Compound & Symmetry & Functional & Result \\
\hline
SnFeLa$_2$O$_6$ & P-1, triclinic & ML-HSE & electronic permittivity 4.3 \\
BaAg2SnSe3S & P1 & ML-r2SCAN and r2SCAN+rVV10 & electronic permittivity 7.0 \\
BaErAgS3 & Cmcm & ML-r²SCAN & electronic permittivity 5.9 \\
K$_{3}$Zr$_{3}$SiAg$_{5}$SeS$_{11}$ & Cmcm & ML-HSE06, on the structure from r2SCAN & electronic permittivity in HSE06 5.8 \\
Tl$_{3}$TiCl$_{7}$ & Cm & ML-r2SCAN and r2SCAN+rVV10 & electronic permittivity 4.6 \\
Zn$_{2}$Y$_{2}$Ga$_{2}$ZrTiO$_{12}$ & Pc & ML-r²SCAN & electronic permittivity 4.6 \\
MgFeSi2O6 & C2/c & ML-r2SCAN+U and HSE06 & electronic permittivity 2.9 \\
Eu$_{2}$Se$_{4}$O$_{15}$ & Cmcm & ML-HSE & electronic permittivity 2.8 \\
Sr$_{2}$YbNbS$_{6}$ & Fm$\bar{3}$m & ML-HSE & electronic permittivity 8 \\
Cs$_{2}$TiO$_{3}$ & Cmcm & ML-r²SCAN & electronic permittivity 3.4 \\
BiMgGaS$_{4}$ & P4/nnc & ML-r²SCAN & electronic permittivity by r2SCAN 7.0 \\
Sr$_{15}$P$_{14}$PdS$_{44}$ & P2$_{1}$ & ML-r²SCAN & electronic permittivity by r2SCAN 4.9 \\
Be$_{2}$V$_{2}$O$_{7}$ & P$\bar{1}$ & ML-HSE & electronic permittivity 4.5 \\
AlSeBr & P6$_{3}$mc & ML-r²SCAN & electronic permittivity by r2SCAN 4.2 \\
MoO$_6$U & R$\bar{3}$ & ML-r2SCAN+U & electronic permittivity 6.1 \\
FrRb$_{3}$Ba$_{4}$Fe$_{2}$Nb$_{6}$O$_{24}$ & R3m & ML-PBEsol+U & electronic permittivity 6.1 \\
SrCaMgP$_{2}$ & Cmc2$_{1}$ & ML-HSE & electronic permittivity 7.0 \\
Tm$_{2}$BeO$_{4}$ & Pnma & ML-r²SCAN & electronic permittivity 3.6 \\
ZnHfS$_{3}$ & Pnma & ML-HSE & electronic permittivity 6.1 \\
CaHoMn$_{4}$NbO$_{8}$ & C2/m & ML-HSE & electronic permittivity 4.7 \\
ErBr$_{3}$ & C2/m & ML-r2SCAN and r2SCAN+rVV10 & electronic permittivity 3.3 \\
TaSbO$_{5}$ & C2/c & ML-r²SCAN & electronic permittivity by r2SCAN 4.4 \\
Rb$_{2}$BiPaO$_{6}$ & Fm$\bar{3}$m & ML-r2SCAN and HSE06 & electronic permittivity 4.3 \\
ReTiSr$_2$O$_6$ & Fm-3m, cubic & ML-HSE & electronic permittivity 6.7 \\
Cu(IO$_{3}$)$_{2}$ & P2$_{1}$/m & ML-HSE06, on the structure from r2SCAN & electronic permittivity in HSE06 3.9 \\
YSc$_{3}$Ag$_{4}$O$_{8}$ & P$\bar{1}$ & ML-r2SCANh & electronic permittivity 4.8 \\
Sb$_{2}$InFeO$_{6}$ & P2$_{1}$/c & ML-HSE & electronic permittivity 5.5 \\
Hf$_{7}$ZrO$_{16}$ & Fm$\bar{3}$m & ML-HSE & electronic permittivity 4.6 \\
Rb$_{4}$Al$_{5}$Sb$_{4}$PO$_{17}$ & C2/c & ML-HSE & electronic permittivity 2.8 \\
SrGeTe$_{2}$ & P$\bar{3}$m1 & ML-r²SCAN & electronic permittivity by r2SCAN 11 \\
NiY$_{2}$F$_{8}$ & P2$_{1}$/c & ML-HSE & electronic permittivity 2.3 \\
Ag(C$_{8}$H$_{6}$CuN$_{4}$S)(PF$_{6}$) & Cm & ML-HSE & electronic permittivity 2.9 \\